Properties predicted by machine learning for real and hypothetical materials.

Calculations on Bi3Mg3O17TiV3 (10-1) in P1, No. 1 (from the bulk band edges) with ML-HSE06 hybrid DFT yield an ionization potential of 7.84 eV.

Calculations on the (10-1) surface of sodium manganese zirconium sulfide (Na2MnZrS4) in P2/m, No. 10 with ML-r2SCAN meta-GGA yield a surface energy of 0.41 J/m².

Calculations on In0.125Al0.875As0.4375P0.5625/In0.375Ga0.625As0.375P0.625 on InP(001) with ML-HSE06 with spin–orbit coupling (remark: this method failed a lab check) yield a hole barrier from the first layer into the second of -0.36 eV.

Calculations on the TiC(100)/single-layer BiOI contact with ML-r²SCAN+rVV10 with HSE06 band edges (remark: this method failed a lab check) yield an electron barrier of -0.18 eV.